Estimated by a model fitted to DFT

Compound	Method	Remark	Work of separation [J/m²]
NbC(100) (Fm-3m)/Nb2C(100) (Pnma) interface	ML-r²SCAN+rVV10	-	3.44
Pm-3m ErMg(111) on Pm-3m VRh3(100)	ML-r²SCAN+rVV10	-	4.02
V8N(100) (P42/mnm)/BaMg2As2(10-11) (P-3m1) interface	ML-r²SCAN+rVV10	this method failed a lab check: work of separation	1.79
NbSe2(0001) (P63/mmc)/InBi(001) (P4/nmm) interface	ML-r²SCAN+rVV10	-	0.41
Be(0001) (P63/mmc)/NaI(110) (Fm-3m) interface	ML-r²SCAN+rVV10	this method failed a lab check: work of separation	0.34
Ti5Se4(100) (I4/m)/La2O2S(0001) (P-3m1) interface	ML-r²SCAN+rVV10	this method failed a lab check: work of separation	0.72
CuAu(101)/Nb2O5(110) stack	ML-r²SCAN+rVV10	this method failed a lab check: a work of adhesion's change between two substrates	0.78
Zr5Si3(0001) (P63/mcm)/CoGa(110) (Pm-3m) interface	ML-r²SCAN+rVV10	-	3.23